{"compound": "Ga3PdLa3As2", "space_group": "P-62m, #189", "method": "ML-r2SCAN", "fraction of daylight transmitted by a 10-nm-thick film [%]": 21.1}
{"compound": "Sc6SeAs2Te3", "space_group": "C2/m", "method": "ML-r2SCAN", "fraction of daylight transmitted by a 10-nm-thick film [%]": 51.9}
{"compound": "Rh5Y3B2", "space_group": "P4/mbm, #127", "method": "ML-r2SCAN", "fraction of daylight transmitted by a 10-nm-thick film [%]": 32.9}
{"compound": "GaAuTi", "space_group": "I4mm, #107", "method": "ML-r2SCAN", "fraction of daylight transmitted by a 10-nm-thick film [%]": 23.0}
{"compound": "HfTe5", "space_group": "P21/m, #11", "method": "ML-r2SCAN", "fraction of daylight transmitted by a 10-nm-thick film [%]": 37.9}
{"compound": "Zn3Ag2Cu2", "space_group": "P2/m, #10", "method": "ML-r2SCAN", "fraction of daylight transmitted by a 10-nm-thick film [%]": 34.9}
{"compound": "AuBaGe2P", "space_group": "I4mm, #107", "method": "ML-r2SCAN", "fraction of daylight transmitted by a 10-nm-thick film [%]": 28.5}
{"compound": "BaPd4Si12", "space_group": "Im-3", "method": "ML-r2SCAN", "fraction of daylight transmitted by a 10-nm-thick film [%]": 22.0}
{"compound": "Mg5Hf9N9", "space_group": "Imm2, #44", "method": "ML-r2SCAN", "fraction of daylight transmitted by a 10-nm-thick film [%]": 34.3}
{"compound": "Au12Mg2Y5Ba5", "space_group": "Cmmm, #65", "method": "ML-r2SCAN", "fraction of daylight transmitted by a 10-nm-thick film [%]": 46.8}
{"compound": "Zr3IrPt2Mg3", "space_group": "P-62m", "method": "ML-r2SCAN", "fraction of daylight transmitted by a 10-nm-thick film [%]": 25.1}
{"compound": "MgNb3ZnAg7", "space_group": "I-4m2", "method": "ML-r2SCAN", "fraction of daylight transmitted by a 10-nm-thick film [%]": 26.2}
{"compound": "ordered SnS0.8Se0.2", "space_group": "I4/mmm, #139", "method": "ML-r2SCAN+rVV10", "fraction of daylight transmitted by a 10-nm-thick film [%]": 12.3}
{"compound": "SnNi3Y2", "space_group": "P63/mmc, #194", "method": "ML-r2SCAN", "fraction of daylight transmitted by a 10-nm-thick film [%]": 23.4}
{"compound": "AlRh5Sc6", "space_group": "Immm, #71", "method": "ML-r2SCAN", "fraction of daylight transmitted by a 10-nm-thick film [%]": 47.5}
{"compound": "GaAuCa2", "space_group": "R3m, #160", "method": "ML-r2SCAN+rVV10", "fraction of daylight transmitted by a 10-nm-thick film [%]": 53.8}
{"compound": "Sr4Ru3C5", "space_group": "C2/m", "method": "ML-r2SCAN", "fraction of daylight transmitted by a 10-nm-thick film [%]": 41.3}
{"compound": "Mg4Sc4Ta4Ni3Rh", "space_group": "F-43m", "method": "ML-r2SCAN", "fraction of daylight transmitted by a 10-nm-thick film [%]": 20.0}
{"compound": "Sr3Cu4Ge2Te2Pd6", "space_group": "Imm2, #44", "method": "ML-r2SCAN", "fraction of daylight transmitted by a 10-nm-thick film [%]": 34.8}
{"compound": "MnRuAl2", "space_group": "I4/mmm", "method": "ML-r2SCAN", "fraction of daylight transmitted by a 10-nm-thick film [%]": 21.3}
{"compound": "ordered CeTe0.75S0.25", "space_group": "Amm2, #38", "method": "ML-r2SCAN+rVV10", "fraction of daylight transmitted by a 10-nm-thick film [%]": 60.1}
{"compound": "Ti3Pt", "space_group": "Cmcm", "method": "ML-r2SCAN", "fraction of daylight transmitted by a 10-nm-thick film [%]": 20.3}
{"compound": "La3AsP2", "space_group": "P-3m1, #164", "method": "ML-r2SCAN", "fraction of daylight transmitted by a 10-nm-thick film [%]": 47.1}
{"compound": "Ga2Ru4CrSc", "space_group": "P4/mmm, #123", "method": "ML-r2SCAN", "fraction of daylight transmitted by a 10-nm-thick film [%]": 15.2}
{"compound": "PtCaLaBa2", "space_group": "P4/mmm, #123", "method": "ML-r2SCAN", "fraction of daylight transmitted by a 10-nm-thick film [%]": 48.0}
{"compound": "PbTe2", "space_group": "P-3m1", "method": "ML-r2SCAN", "fraction of daylight transmitted by a 10-nm-thick film [%]": 24.8}
{"compound": "Zn2SrTe2", "space_group": "I4/mmm, #139", "method": "ML-r2SCAN", "fraction of daylight transmitted by a 10-nm-thick film [%]": 50.4}
{"compound": "Zr2Ir2Ni", "space_group": "P4/mbm", "method": "ML-r2SCAN", "fraction of daylight transmitted by a 10-nm-thick film [%]": 19.8}
{"compound": "PdCoLa", "space_group": "Cmcm, #63", "method": "ML-r2SCAN", "fraction of daylight transmitted by a 10-nm-thick film [%]": 21.7}
{"compound": "AlLi6Ba2Ge", "space_group": "Immm, #71", "method": "ML-r2SCAN", "fraction of daylight transmitted by a 10-nm-thick film [%]": 42.2}
{"compound": "Pt2V2La3Sb4", "space_group": "P-1, #2", "method": "ML-r2SCAN", "fraction of daylight transmitted by a 10-nm-thick film [%]": 27.6}
{"compound": "ScCd3B24W8", "space_group": "R-3m, #166", "method": "ML-r2SCAN", "fraction of daylight transmitted by a 10-nm-thick film [%]": 26.8}